# Output of a DFT surrogate for possibly hypothetical materials

compound  space group  system  method  defect formation enthalpy ΔHf [eV]
GaNiZr  P-62m, hexagonal  neutral Ni vacancy defect, Ni-rich chemical potentials  ML-r2SCAN  1.68
Ba3CaSeS3  R3m  neutral Se vacancy, Se-rich  ML-r2SCAN  5.01
CoS6Zr3  R-3, rhombohedral  neutral S vacancy defect, S-rich chemical potentials  ML-r2SCAN  3.63
CaNa2O2  I41/amd, tetragonal  neutral Na vacancy defect, Na-rich chemical potentials  ML-r2SCAN  2.84
Zr3Pb2C2  P-3m1  neutral Pb vacancy, Pb-rich  ML-r2SCAN  0.86
IrO4S  I41md, tetragonal  neutral O vacancy defect, O-rich chemical potentials  ML-r2SCAN  2.42
CaPoO3  Pna21  neutral O vacancy, O-rich  ML-r2SCAN  3.22
BiIn2N  R-3m, rhombohedral  neutral N vacancy defect, N-rich chemical potentials  ML-r2SCAN  0.24
Ga3Nb  Pma2, orthorhombic  neutral Ga vacancy defect, Ga-rich chemical potentials  ML-r2SCAN  1.37
CFeGaV  P-3m1, trigonal  neutral vanadium vacancy defect, V-rich chemical potentials  ML-r2SCAN  3.30
Eu2Ir2O7  Fd-3m, cubic  neutral O vacancy defect, O-rich chemical potentials  ML-r2SCAN  3.38
AlFeO3  Pm-3m  neutral Fe vacancy, Fe-rich  ML-r2SCAN+U  6.46
Sr2Ta15O32  R-3  neutral Sr vacancy, Sr-rich  ML-r2SCAN  3.47
LaAlFe2Ag4O8  R3  neutral Fe vacancy, Fe-rich  ML-r2SCAN  5.98
Sc2Se3  Ia-3, cubic  neutral Se vacancy defect, Se-rich chemical potentials  ML-r2SCAN+rVV10  4.07
B6Cs  Pm-3m, cubic  neutral B vacancy defect, B-rich chemical potentials  ML-r2SCAN  3.17
Li2SrCd2  I4/mmm  neutral Cd vacancy, Cd-rich  ML-r2SCAN  0.89
Cd4Mg12S15Se  I-43m, cubic  neutral S vacancy defect, S-rich chemical potentials  ML-r2SCAN  3.79
Cs3GeTeS3  C2/m  neutral Ge vacancy, Ge-rich  ML-r2SCAN+rVV10  2.36
BaCrO4  I41/a  neutral O vacancy, O-rich  ML-HSE06  3.56
Cr2HgTb2  C2/c, monoclinic  neutral Tb vacancy defect, Tb-rich chemical potentials  ML-PBEsol  2.61
B2Rh3Y  P6/mmm, hexagonal  neutral Y vacancy defect, Y-rich chemical potentials  ML-r2SCAN  3.34
Ba5Mg3Sn10Pd2Pt3  R3m  neutral Sn vacancy, Sn-rich  ML-r2SCAN  0.96
Co4Fe4N  I4/mmm, tetragonal  neutral N vacancy defect, N-rich chemical potentials  ML-r2SCAN  0.98